zirconium pyrophosphate [Pnnm, orthorhombic] by ML-DFT-r2SCAN => mh* 3.9 m_0
Cd7AlK7P8 [P-1, triclinic] by ML-r²SCAN+rVV10 => mh* 1.14 m_0
Al2Zn3Se6 [R3, rhombohedral] by ML-DFT-r2SCAN => mh* 1.19 m_0
Ge7WTe16 [I-4] by ML-r²SCAN+rVV10 => mh* 1.17 m_0
CsYTe2 [P1] by ML-r²SCAN+rVV10 => mh* 0.67 m_0
Bi3GaO4Cl4 [Amm2, orthorhombic] by ML-r²SCAN+rVV10 => mh* 1.81 m_0
Li4At3I [P4/m, tetragonal] by ML-r²SCAN+rVV10 => mh* 1.45 m_0
CdMnGeTe3Se5 [P-1, triclinic] by ML-r²SCAN+rVV10 => mh* 1.20 m_0
YSc3Ge4Te10 [P-1] by ML-r²SCAN+rVV10 => mh* 0.45 m_0
RbSrZnCl5 [Cc] by ML-r²SCAN+rVV10 => mh* 5.8 m_0
C15H14ISeO [P-1, triclinic] by ML-r²SCAN+rVV10 => mh* 5.5 m_0
HfSb2O7 [C2/c] by ML-DFT-r2SCAN => mh* 3.6 m_0
Ga4Er2Ba6O15 [P2/c, monoclinic] by ML-DFT-r2SCAN => mh* 8.3 m_0
ThInNaBr6 [P-31c, trigonal] by ML-r²SCAN+rVV10 => mh* 0.94 m_0
Ni2Li2RbF7 [Pcca, orthorhombic] by ML-r²SCAN+U => mh* 13.6 m_0
Cu3CdMg2F12 [Pnnm, orthorhombic] by ML-DFT-r2SCAN => mh* 22.5 m_0
SrAuSnF7 [Pma2] by ML-DFT-r2SCAN => mh* 8.7 m_0
kurgantaite SrCaB5O9Cl·H2O by ML-DFT-r2SCAN => mh* 6.1 m_0
La12Sb3AuO27 [Cmcm] by ML-DFT-r2SCAN => mh* 6.0 m_0
CeTl3Br6 [P21/c, monoclinic] by ML-r²SCAN+U+rVV10 => mh* 20.3 m_0
Ca2InH7 [C2/c] by ML-DFT-r2SCAN => mh* 1.07 m_0
TaAlMg2O6 [I4/m, tetragonal] by ML-DFT-r2SCAN => mh* 1.93 m_0
Tl2FrI3 [P-4m2, tetragonal] by ML-r²SCAN+rVV10 => mh* 1.06 m_0
U2AcCs3O9 [P-3m1, trigonal] by ML-DFT-r2SCAN => mh* 2.03 m_0